Na₂CaZrO₄ (space group P2/m, #10) / ML-r2SCAN shifted to the HSE06 gap / static index of refraction (electronic only) 1.82
Pb(001) on YVO4(110) (zircon structure) / ML-r2SCAN+rVV10 (remark: this method failed a lab check) / work of adhesion (capped at twice the metal surface energy) 0.364 J/m^2